{"formula": "HgGeS", "sg": "P21/m, no. 11", "xc": "ML-r²SCAN+rVV10", "formation enthalpy [eV/atom]": -0.2}
{"formula": "RhSb2", "sg": "P21/c, no. 14", "case": "point defect Te_Sb", "xc": "ML-hybrid DFT (HSE06)", "remark": "further charges may be stable", "(+/0) CTL above the VBM [eV]": 0.2}
{"formula": "LiBi5Te8", "sg": "P-42m, no. 111", "case": "calculated at 300 K", "xc": "ML-r²SCAN+rVV10", "phonon thermal conductivity of the isotopically pure crystal [W m⁻¹ K⁻¹]": 0.8}
{"formula": "B0.9Ta0.1O1.6/Si interface", "xc": "ML-r²SCAN with hybrid band edges", "remark": "a learned potential made the glass; this method failed a lab check", "conduction band offset (CBO, barrier for electrons) [eV]": 2.4}
{"formula": "C12H8Br2CoN4", "sg": "Pnnm, no. 58", "xc": "ML-DFT (r2SCAN)", "electronic contribution to the dielectric constant from r2SCAN": 3.2}
{"formula": "NaHg2AlS4", "sg": "I-4", "xc": "ML-DFT (r2SCAN)", "electronic contribution to the dielectric constant from r2SCAN": 5.8}
{"formula": "MgTa2B6", "sg": "R-3m, no. 166", "xc": "ML-DFT (r2SCAN)", "bulk resistivity at room temperature [μΩ·cm]": 10}
{"formula": "Mg2Ge2AsP3", "sg": "Pm-3n", "xc": "ML-HSEsol", "predicted energy gap [eV]": 1.5}
{"formula": "HfOs in contact with SiGe(110)", "xc": "ML-DFT (r2SCAN)", "interfacial energy [J/m^2]": 1.0}
{"formula": "Ni2Zn3Ge", "sg": "Fd-3m, no. 227", "xc": "ML-DFT (r2SCAN)", "Drude plasma frequency [eV]": 4.6}
{"formula": "Al2Se2Te homobilayer", "xc": "ML-r²SCAN+rVV10", "remark": "this method failed a lab check", "work of separation [J/m^2]": 0.24}
{"formula": "Rb2MnBr4", "sg": "Pbam, no. 55", "xc": "ML-r²SCAN+U and HSE06", "static dielectric constant ε_0": 7}
{"formula": "interface of AlGaN (Al content 68.75%) with InAlN (In content 6.25%) on a (0001) GaN substrate", "xc": "ML-HSE06 with spin–orbit coupling", "remark": "this method failed a lab check", "valence band offset E_v(Al0.6875Ga0.3125N) − E_v(In0.0625Al0.9375N) [eV]": 0.1}
{"formula": "MgAlSbTe", "sg": "R32, no. 155", "xc": "ML-HSE06+D3", "predicted energy gap [eV]": 2.1}
{"formula": "CsInNpCl6", "sg": "P312", "xc": "ML-r²SCAN+rVV10", "effective mass of electrons [m_e]": 33}
{"formula": "Dy2Ru2Sn", "sg": "C2/c", "case": "(110) surface", "xc": "ML-DFT (r2SCAN)", "surface energy σ [J/m^2]": 1.4}
{"formula": "(010)-oriented Ba2Rh5Sb4 surface", "sg": "Fmmm, no. 69", "xc": "ML-DFT (r2SCAN)", "E_ads of CH3 (r2SCAN) [eV]": 0.5}
{"formula": "(112)-oriented Ba2Pd3PtTl2In2 surface", "sg": "P-4m2, no. 115", "xc": "ML-DFT (r2SCAN)", "WF [eV]": 3.4}
{"formula": "YAu in contact with ZnS(001)", "xc": "ML-DFT (r2SCAN)", "interfacial energy [J/m^2]": -1.3}
{"formula": "Pd2Ag3Te", "sg": "P-3m1", "case": "(0001) surface", "xc": "ML-RPBE", "CH3 adsorption energy (RPBE) [eV]": 1.3}
{"formula": "(0001)-oriented Ti2CdC MAX phase surface", "xc": "an ML model of the study of adsorption in HSE06 (starting from r²SCAN+rVV10's structures)", "hybrid-DFT (HSE06) adsorption energy for *S [eV]": -3.8}
{"formula": "Na14Cu9SnAs9", "sg": "P21/c, no. 14", "xc": "ML-hybrid DFT (HSE06)", "predicted energy gap [eV]": 1.2}
{"formula": "MgTeF6", "sg": "R3m", "xc": "ML-hybrid DFT (HSE06)", "predicted energy gap [eV]": 6.2}
{"formula": "SrMgIn2PdRh", "sg": "R-3m, no. 166", "xc": "ML-DFT (r2SCAN)", "Drude plasma frequency [eV]": 4.4}